Approximate values: calculated results with some random noise added.

Based on approximate r²SCAN with HSE06 band edges, the hole barrier for the Mg2La–AlGaAs2 (001) interface (remark: this method failed its lab check) is estimated at 1.1 eV.
Turning to the Y3Si5–ZnS (110) interface (remark: this method failed a lab check: a barrier's change between two contacts on one III–V crystal; this method failed a lab check: a barrier's change between two nitrides or other such compounds on Si or Ge), the approximate r²SCAN with HSE06 band edges hole barrier amounts to about 2.67 eV.
For GaN with a Zr0.6Al0.4O1.1N0.47 overlayer (remark: a learned potential made the glass), we find the approximate r²SCAN with hybrid band edges hole barrier to be about -0.2 eV.
For the hole barrier of the La2Ni3–Si (110) interface (remark: this method failed its lab check), approximate r²SCAN with HSE06 band edges yields about 1.1 eV.
Result for the Er–AlGaN2 (10-10) interface (remark: this method failed its lab check; 4f levels left out), approximate r²SCAN with HSE06 band edges level, hole barrier: about 2.1 eV.
In the approximate r²SCAN+rVV10 with HSE06 band edges description of P63/mmc NiSb(10-11) on P4/nmm SrHCl(001) (remark: this method failed a lab check: a barrier's change between two metals on one substrate), the hole barrier is 3.6 eV.
The approximate r²SCAN with HSE06 band edges data give the hole barrier for Pd2Si on GaN(10-10) (remark: this method failed its lab check) as 1.9 eV.
According to approximate r²SCAN with HSE06 band edges, the hole barrier for C49-TiSi2 on Cd2SeTe(001) (remark: this method failed a lab check: a barrier's change between two contacts on one III–V crystal; this method failed a lab check: a barrier's change between two nitrides or other such compounds on Si or Ge) equals about 1.42 eV.
Next is GaN with a Si0.9Ti0.1O1.71N0.19 overlayer (remark: a learned potential made the glass), where approximate r²SCAN with hybrid band edges puts the hole barrier at about 1.2 eV.
For a system consisting of the V3Sn–diamond (110) interface (remark: this method failed its lab check), the approximate r²SCAN with HSE06 band edges hole barrier is about 0.72 eV.
Checked the approximate r²SCAN+rVV10 with HSE06 band edges hole barrier for a L10 MnPt (001)/hexagonal WSe2 (0001) Schottky contact (remark: this method failed a lab check: a barrier's change between two metals on one substrate) and got about 1.0 eV.
The hole barrier for the ZrSiSe–single-layer MoSSe (Se side down) interface (remark: this method failed a lab check: a barrier's change between two contacts, against spectra), according to approximate r²SCAN+rVV10 with HSE06 band edges, is about 0.8 eV.
The approximate r²SCAN with HSE06 band edges functional places the hole barrier for a Pt3Ru gate on Al2O3 (remark: a learned potential made the glass; doubtful) at about 3.33 eV.
As for Cmcm ScSi(001) on Fm-3m KI(100) (remark: this method failed a lab check: a barrier's change between two metals on one substrate), the hole barrier with approximate r²SCAN+rVV10 with HSE06 band edges comes out at about 3.90 eV.
The approximate r²SCAN+rVV10 with HSE06 band edges value of the hole barrier for a cubic Laves phase PrPt2 (111)/β-Mg2V2O7 (001) Schottky contact (remark: this method failed a lab check: a barrier's change between two metals on one substrate; 4f levels left out) is about 4.49 eV.
